Machine-learning estimates for known or invented materials:

According to ML-r²SCAN+rVV10, monoclinic ordered Hf₀.₅Zr₀.₅Br₄ [No. 3] has an effective mass of electrons of 4 m0.
At the ML-r²SCAN+rVV10 level, C16H19NO3 [P-1] shows an effective mass of electrons of 8 m0.